Calculated results with some random noise added

| Compound | Case | Method | Remark | Result |
|---|---|---|---|---|
| Hf0.5Zr0.5O2 in hafnia's polar orthorhombic form, with Hf and Zr in alternate (001) planes | substitutional Si on the Hf site next to the H interstitial | approximate HSE06 | - | equilibrium binding energy at mid-gap 0.54 eV |
| hafnon, HfSiO4 | substitutional Al on the Si sublattice paired with N in place of one O atom | approximate HSE06 | - | binding energy (positive if they attract) (Al_Si(-1) + N_O(-1) → Al_Si–N_O(-2)) -0.74 eV |
| α-quartz SiO2 | B substituting for Si and N occupying one O site side by side | approximate HSE06 | - | neutral binding energy 1.9 eV |
| SiGe, ordered as zinc blende (the real alloy is random) | complex of P in place of one Ge atom and a F atom at an interstitial site | approximate HSE06 | F_i can rearrange into a lower defect | pair binding energy (P_Ge(+1) + F_i(-1) → P_Ge–F_i(0)) 0.41 eV |